Task: estimate the ML-r²SCAN result for amorphous Co60Zr17Hf4B19 (at.%) (remark: a learned potential made the glass; the modulus is about 15% above a fully relaxed glass's).
Answer: Young's modulus 155 GPa